Surrogate-model predictions (not simulated directly)

ML-r2SCAN meta-GGA run on FeSe4 in I4/mmm finished: Debye-averaged speed of sound = 2.24 km s⁻¹
ML-r2SCAN meta-GGA run on ScTi₂ in Cmcm finished: net spin moment = 0.001 μB per atom
ML-r²SCAN+rVV10 run on PuTePbWO8 in P-1 finished: VB1–VB2 splitting in the spin channel of the VBM = 0.104 eV
ML-r2SCAN meta-GGA run on Hf₂SiN₄ in Pmma finished: energy of cohesion = 6.81 eV atom⁻¹
ML-r2SCAN meta-GGA run on Nd₂CuSi in P2₁/m finished: interband contribution to ε2 at 2 eV = 15.3
ML-r2SCAN meta-GGA run on RuIn5 in R-3c finished: ρ·λ = 18.7 ×10⁻¹⁶ Ω m²
ML-r²SCAN+rVV10 run on Cu₃SnBi₃Se₈ in I4̄m2 finished: ΔHf (incl. SOC) = -0.26 eV atom⁻¹
ML-r2SCAN meta-GGA run on Hf8Co3Li in C222 finished: magnetisation μ0M = 0.020 T
ML-r²SCAN+rVV10 run on ThNiO₃ in Pnma finished: energetic preference for ferromagnetism over the lowest-lying alternative ordering = -90 meV per magnetic atom
ML-r2SCAN meta-GGA run on CoRh₂InB in P4/mmm finished: largest principal plasma frequency = 2.96 eV
ML-r²SCAN+rVV10 run on Bi(0001) on Li-ended LiAlO2(101) (γ-LiAlO2 structure) finished: interface spacing = 2.24 Å
ML-r²SCAN+rVV10 with HSE06 band edges run on AgAlTeS in I2₁2₁2₁, vacant silver site (Va_Ag), Δμ at the growth limit of lowest defect ΔHf (remark: further charges may be stable) finished: formation energy in the -1 charge state with the Fermi level at the valence band maximum = 1.18 eV
ML-r2SCAN meta-GGA run on ThTe₂ in Pnma finished: solar absorptance at zero transmittance = 60.9 %
ML-r²SCAN+SOC run on Na₂Mg(CO₃)₂ in Pmm2 finished: conduction-electron spin splitting = 0.0 meV
ML-r2SCAN meta-GGA run on Ba3Ga2Si2 in Immm finished: energy of cohesion = 3.58 eV atom⁻¹
ML-r2SCAN meta-GGA run on Bi₂MgF₈ in C2/m finished: shear-wave speed cs = 2.06 km s⁻¹